# Machine-learning estimates for real and hypothetical materials (not calculations)

ScTi2Ru in Immm was studied in ML-DFT (r2SCAN), where its formation enthalpy equals -0.39 eV per atom.